These calculated values have been blurred a little, so none is exact.

Note that the approximate HSE06 hybrid DFT E$_{mig}$ along [0 0 1] for diffusion of the Zr$_{Hf}$-Vac$_{Hf}$ complex in monoclinic hafnium oxide (No. 14, q = -4) is about 3.2 eV.
[approximate HSE06 hybrid DFT] The migration barrier for 3D diffusion for migration of the arsenic interstitial in ZnTe (zinc telluride) (q = -1) is about 0.5 eV.
At the approximate HSE06 hybrid DFT level, the E$_{mig}$ along [0 0 1] for migration of the molybdenum interstitial in corundum alumina (No. 167, q = +3, unpaired electrons: 3) (remark: 1 of the search's elastic bands or relaxations gave no result, which could hide a lower path) is 3.75 eV.
The predicted migration barrier for 3D diffusion for migration of the antimony interstitial in zincblende zinc sulfide (No. 216, q = -1) (remark: In r2SCAN a form with the displaced host atom further from the guest, or the host further rearranged, lies up to 0.2 eV below the lowest compact form), using approximate r2SCAN meta-GGA, is about 0.42 eV.
Method: approximate r2SCAN meta-GGA; property: migration barrier for 3D diffusion; structure: Zr migration by the interstitial mechanism in CaF2 (Fm-3m, fluorite-type, charge +2, unpaired electrons: 2) (remark: r2SCAN's barrier changed by -0.58 eV from the smaller supercell to the larger, so it may not be converged in the cell's size; The lowest form's or the saddle's largest moves, in the smaller cell and then in HSE06, add up to over 0.8 Å, so HSE06's value is less sure); value: about 3.4 eV.
The E$_m$ in the (0 0 1) plane that approximate HSE06 hybrid DFT assigns to migration of the antimony interstitial in tetragonal tin monoxide (No. 129, q = -1) is about 0.87 eV.
Approximate HSE06 hybrid DFT predicts the E$_m$ in the (0 0 1) plane for migration of the tin interstitial in GaN (gallium nitride) (q = +4) (remark: In r2SCAN a form with the displaced host atom further from the guest, or the host further rearranged, lies up to 0.5 eV below the lowest compact form) to be about 2.4 eV.
[approximate HSE06 hybrid DFT] The migration barrier for 3D diffusion for Zr migration by the interstitial mechanism in Sc2O3 (Ia-3, bixbyite, charge +4) is 2.99 eV.
The E$_{mig}$ along [0 0 1] obtained with approximate HSE06 hybrid DFT for Hf migration by the interstitial mechanism in Al2O3 (R-3c, corundum, charge +2) is about 2.98 eV.
For the migration barrier for 3D diffusion of migration of the arsenic interstitial in tetragonal strontium titanate (No. 140, q = +5), approximate r2SCAN meta-GGA yields 1.48 eV.
For the migration barrier for 3D diffusion for diffusion of the C$_{O}$-Vac$_{O}$ complex in MgO (magnesium oxide) (q = -2), the approximate HSE06 hybrid DFT value is about 4.94 eV.
Going by approximate r2SCAN meta-GGA, the E$_{mig}$ along [0 0 1] for migration of the ruthenium interstitial in corundum alumina (No. 167, q = +2) (remark: At the highest saddle the closed shell isn't the lowest electronic state) should be about 4.38 eV.
The approximate r2SCAN meta-GGA value of the E$_{mig}$ along [1 0 0] for migration of the indium interstitial in ordered ferroelectric Hf$_{0.5}$Zr$_{0.5}$O$_2$ (No. 7, q = +3) (remark: r2SCAN's barrier changed by +0.40 eV from the smaller supercell to the larger, so it may not be converged in the cell's size) is 1.95 eV.
At the approximate HSE06 hybrid DFT level, the migration barrier for 3D diffusion for Zr migration by the interstitial mechanism in GaP (F-43m, zinc-blende, charge 0, unpaired electrons: 2) is 1.65 eV.
